Surrogate-model predictions

compound, functional, remark, work of separation W_sep [J/m^2]
CuAu(101) on Si3N4(10−10) (α-silicon nitride structure), surrogate r2SCAN+rVV10, this method failed its lab check, 1.88
film of Nb3Sn(111) on MgI2(0001), surrogate r2SCAN+rVV10, this method failed a lab check: work of separation, 0.61
Fm-3m PbS(110) on Fd-3m MgAl2O4(110), surrogate r2SCAN+rVV10, -, 0.87
P-62m TaN(10-10) on I4/mcm Nb5Ge3(110), surrogate r2SCAN+rVV10, -, 4.15
film of Cu(110) on hexagonal NbN(10-11), surrogate r2SCAN+rVV10, -, 3.13
P63/mmc Dy(10-10) on P63/mmc Ta2AlC(0001), surrogate r2SCAN+rVV10, -, 3.3
R-3m RbNdSe2(0001) on P2/c YTaO4(010), surrogate r2SCAN+rVV10, -, 0.28
P63/mmc Cd(0001) on P63/mmc Ti2GaC(0001), surrogate r2SCAN+rVV10, -, 3.27
IrSi(011) covered by TiAl(101), surrogate r2SCAN+rVV10, "this method has passed no lab check, and failed one on pairs that react", 3.44
Fm-3m NiSi2(111) on P21/c As2S3(010), surrogate r2SCAN+rVV10, this method failed a lab check: work of separation, 0.53
film of ZrIr3(111) on BaNbO3(111), surrogate r2SCAN+rVV10, -, 4.38
film of hexagonal NbN(10-10) on Cr2AlC(0001), surrogate r2SCAN+rVV10, -, 3.93